We used a machine-learned model to estimate what the named method would give for every value below; these are not calculations or measurements. Some random noise has been added.

Within surrogate r2SCAN, the relaxed work of adhesion for the Bi(0001)-on-Sc-ended aluminium diboride-type ScB2(0001) interface carrying 4.5 F atoms per square nanometre (remark: not checked against measurements) comes to 0.5 J/m2.
For one Ga atom in place of a host Ge atom at the boundary between Ge(001) and a film of Ti2Cu3 (remark: an idealized interface), surrogate r2SCAN gives the interface segregation energy (referenced to the dopant inside the semiconductor, negative if the best interface site attracts it) as -0.1 eV.
Note that the surrogate r2SCAN relaxed separation energy per unit area for Cu(001) on 4H-type SiC(11-20) with B at an areal density of 9.3 nm^-2 where the two meet (remark: not checked against measurements) is 2.5 J/m2.
For the Au(111)/B-ended aluminium diboride-type NbB2(0001) stack with 8.0e14 atoms/cm² of O between the layers (remark: this method has passed no lab check, and failed one on pairs that react), the relaxed interfacial work of separation at the surrogate r2SCAN+rVV10 level of theory is about 0.7 J/m².
